Q: What does ML-r2SCAN+rVV10 with HSE06 band edges give for TiN (001) in contact with Ta2O5 (110) (B-type pentoxide type)?
A: The electron barrier is 1.04 eV.